Surrogate-model predictions

Formula  Symmetry  Case  Theory  E_bind (H_{i}^+ + vanadium_{i}^2+ → (H_{i}–vanadium_{i})^3+, positive = bound) [eV]
hafnium silicate  No. 141  vanadium interstitial defect next to a H interstitial defect  surrogate hybrid DFT (HSE06)  -0.69